## MgSiAsP (I212121), Si and Mg on each other's sites, charge: 0
ML-r2SCAN results
formation energy of a pair of neighbouring anti-site defects: 1.7 eV

## orthorhombic Ac2CdO4 (Pbca), Li interstitial
ML-HSE06 results
remark: further charges may be stable
charge-state transition level (+/0) referenced to the VBM: 3.1 eV